Formula & Symmetry & System & Method & Remark & Result \\
\hline
scandium niobate & P2/c & - & ML-DFT (r2SCAN) & - & r2SCAN high-frequency relative permittivity 4.94 \\
MnS$_{2}$ homobilayer & - & - & ML-r2SCAN+rVV10 & this method failed a lab check & interlayer separation energy 0.301 J/m2 \\
single-layer GaTe contacted by Pb(100) & - & - & ML-r2SCAN+rVV10 with HSE06 band edges & this method failed a lab check & n-type barrier height 0.49 eV \\
VCrRuAl & F$\bar{4}$3m & - & ML-DFT (r2SCAN) & - & intrinsic resistivity at 300 K 39.7 μΩ-cm \\
KNaMgBr$_{2}$Cl$_{2}$ & P$\bar{1}$ & - & ML-hybrid DFT (HSE06) & - & predicted energy gap 5.61 eV \\
AgCdHf$_{2}$YF$_{14}$ & P$\bar{1}$ & - & ML-DFT (r2SCAN) & - & effective mass of a hole (m*$_{h}$) 20.9 m0 \\
Sr & Im-3m & neutral Sr vacancy, Sr-rich & ML-DFT (r2SCAN) & - & formation energy E$_{f}$ 1.05 eV \\
ordered Ga$_{0.875}$Al$_{0.125}$As & Cm & oxygen atom occupying an arsenic lattice site & ML-r2SCAN with HSE06 band edges & further charges may be stable & (0/-) charge transition level above the VBM 0.88 eV \\
C16H15AgN4O3S & P21 & - & ML-hybrid DFT (HSE06) & without LO-TO splitting & highest phonon wavenumber at q = 0 (without LO–TO splitting) 3400 cm^-1 \\
Zn$_{7}$Ni$_{8}$TiO$_{16}$ & R$\bar{3}$m & - & ML-r2SCAN+U & - & shear modulus μ 80 GPa \\
a-B$_{0.8}$Al$_{0.2}$O$_{1.5}$/Si$_{3}$Ge interface & - & - & ML-r2SCAN with hybrid band edges & a learned potential made the glass; this method failed a lab check & E$_{c}$(insulator) - E$_{c}$(semiconductor) 3.61 eV \\
PtBi/AlGaAs$_{2}$(110) interface & - & - & ML-DFT (r2SCAN) & - & interface energy E$_{int}$ 0.57 J/m2 \\
single-layer MoSi$_{2}$N$_{4}$ contacted by Ir(110) & - & - & ML-r2SCAN+rVV10 with HSE06 band edges & this method failed a lab check & n-type barrier height 0.28 eV \\
Hg$_{x}$Mg$_{1-x}$S (x = 0.3125)/GaAs heterojunction, (110) orientation, at the in-plane lattice constant of Hg$_{0.5625}$Zn$_{0.4375}$S & - & - & ML-HSE06 with spin–orbit coupling & this method failed a lab check & E$_{c}$(second layer) - E$_{c}$(first layer) 0.27 eV \\
La$_{3}$Zn$_{10}$In$_{2}$Cu$_{3}$Ni$_{9}$ & Imm2 & - & ML-DFT (r2SCAN) & - & heat of formation -0.27 eV/atom \\
SrY$_{3}$GaSi$_{3}$O$_{13}$ & P2$_{1}$ & - & ML-DFT (r2SCAN) & - & shear modulus μ 56 GPa \\